Wherever a method is named below, the value is a machine-learned estimate of what it would give, not a calculation or measurement. Some random noise has been added.

The ML-predicted HSE06 interstitial detachment energy (cost of moving the added interstitial far from the cluster, all species neutral) for the Mg2V cluster in Ge with Fe at an interstitial site attached is 2.38 eV.
The entry for Mg substituting for Si at the interface of Si(001) with an overlayer of V2C (relaxed from COD 1533881) (remark: an idealized interface) records the ML-predicted r2SCAN segregation energy as -3.4 eV.
For Zr (hcp) on Ge(111) with C on the Ge sublattice at the interface (remark: an idealized interface), the bulk-to-interface segregation energy at the ML-predicted r2SCAN level of theory is about -1.93 eV.
Question: For one N atom in place of a host Ge atom where HfSi2 meets Ge(110) (remark: an idealized interface), what is the interfacial segregation energy in ML-predicted r2SCAN? Answer: -2.9 eV.
In the ML-predicted r2SCAN description of a single Si atom replacing Ge at the interface that Ge(001) forms with Ti3Cu4 (relaxed from COD 1525233) (remark: an idealized interface), the best-site segregation energy (interface minus semiconductor interior) is 0.1 eV.
For a pair of adjacent defects in SiGe, ordered as zinc blende (the real alloy is random) comprising the In_Si substitutional defect and As at a site normally held by Si, the binding energy (separated minus paired, all defects neutral) expected from ML-predicted HSE06 is 2.04 eV.
System: a single Mo atom replacing Ca as a nearest neighbour of Li occupying one Ca site in fluorite CaF2; functional: ML-predicted HSE06; neutral complex binding energy: 7.2 eV.
Evaluating the binding energy (energy released when two neutral defects form a neutral pair) for Mg on the In sublattice directly beside a single Al interstitial in In2O3 (Ia-3) with ML-predicted HSE06 gives 3.6 eV.
